Machine-learning estimates for real and hypothetical materials (not simulated directly).

When V7SrO12 (C2/m) is calculated with ML-r2SCAN+U, the free-carrier plasma frequency is 0.62 eV.
When a neutral vacancy on the Se sublattice (V_Se) in Cs2TeSe4 (C2/m) (Se-rich) is calculated with ML-r²SCAN, the E_form is 0.65 eV.
We ran ML-r2SCAN+rVV10 on VSe2/monolayer MoS2 and found that its Wad (unrelaxed) is 0.31 J m-2.
When Hf2RaBa3Ge4O16 (P-1) is calculated with ML-r2SCAN+rVV10 (remark: without LO-TO splitting), the highest optical phonon frequency at Γ is 867 cm-1.
We ran ML-r²SCAN on AlSbRu5Pt3W6 (I4/m) and found that its shear modulus is 120 GPa.
We ran ML-r²SCAN on RhGeS (Pca21) and found that its shear modulus is 76 GPa.
We ran ML-r2SCAN+rVV10 on ordered Na0.5Li1.5SrS2 (P4/nmm) and found that its effective mass of electrons is 0.53 m_e.
When As14S27Se23Te36 glass is calculated with ML-r2SCAN+rVV10 (remark: a learned potential made the glass), the Young modulus is 16.0 GPa.
When the (101) surface of CsCu2 (Imma) is calculated with an ML model of the study of adsorption in HSE06 (starting from r2SCAN's structures), the adsorption energy E_ads of CO calculated with the HSE06 hybrid functional is -0.93 eV.
We ran ML-r2SCAN+rVV10 on a (110)-oriented surface of Mn3TeS2 (Ibam) (from the bulk band edges) and found that its ionization potential (IP) is 5.62 eV.
We ran ML-HSE06+SOC on the Ga0.625Al0.375As/In0.125Al0.5625Ga0.3125As0.625P0.375 heterojunction grown on InP(110) (remark: this method failed a lab check) and found that its ΔEv (Al0.375Ga0.625As relative to In0.125Al0.5625Ga0.3125As0.625P0.375) is 0.21 eV.
When TiB3O6 (C2/m) (at 300 K) is calculated with ML-r²SCAN, the isotopically pure lattice thermal conductivity is 14.8 W/mK.
We ran ML-HSEsol on Ba8CrRh7F40 (P-1) and found that its estimated energy gap is 2.99 eV.
We ran ML-r2SCAN with HSE06's shift on Sn0.45In0.25Zr0.21W0.09O1.965 glass (remark: a learned potential made the glass; this method failed a lab check) and found that its estimated optical band gap Eg from the Tauc plot is 3.42 eV.
We ran ML-r2SCAN with HSE06 band edges on NbMnGe deposited on 4H-SiC(000-1) (remark: this method failed a lab check) and found that its n-type Schottky barrier height is 1.45 eV.
When AuNaF6 (R-3) is calculated with ML-r²SCAN (remark: without LO-TO splitting), the highest optical phonon frequency at Γ is 620 cm-1.